Values estimated by a neural network for possibly hypothetical materials (not first-principles results).

With ML-r2SCAN+D3, we obtain for amorphous As16Ge14S70 (remark: a learned potential made the glass) a formation energy per atom of -0.13 eV atom⁻¹. With ML-r2SCAN+rVV10, we obtain for a Pt(111)/TmN(100) junction (remark: this method failed a lab check) an interfacial work of separation of 2.47 J/m². With ML-r2SCAN+rVV10, we obtain for amorphous Lu55Al31Zr14 oxide (remark: a learned potential made the glass) a Young's modulus E of 128 GPa. Calculations on amorphous Al45Hf35La20 oxide with ML-r2SCAN+rVV10 (remark: a learned potential made the glass) yield a Young's modulus E of 125 GPa. Calculations on In0.1875Ga0.8125As0.6875Sb0.3125/AlAs0.3125Sb0.6875 on GaSb(110) with ML-HSE06+SOC (remark: this method failed a lab check) yield a valence band offset of the first layer with respect to the second layer of 0.31 eV. Calculations on Cr2NiO7 (space group P-1) with ML-r2SCAN+U yield a shear modulus G of 21.1 GPa. Calculations on Hf3Sb (space group I-4) with ML-DFT-r2SCAN yield a formation energy of -0.44 eV atom⁻¹. With ML-DFT-r2SCAN, we obtain for AlCaGeCl7 (space group P3) an ion-clamped dielectric constant (r²SCAN) of 2.94. Calculations on V8ON3 (space group I4/mmm) with ML-DFT-r2SCAN yield a formation energy of -1.11 eV atom⁻¹. Calculations on a (121) slab of PdRhB (space group Pmmn) with ML-DFT-r2SCAN yield a DFT-r2SCAN adsorption energy of atomic oxygen of -0.53 eV. With ML-DFT-r2SCAN, we obtain for the interchange of one Pd atom and one Hf atom in Hf2PdO6 (space group Pnma) (charge: 0) a formation energy of a pair of neighbouring anti-site defects of 1.74 eV. Calculations on V2O5 (space group I-4) with ML-DFT-r2SCAN yield an estimated E_g of 2.01 eV.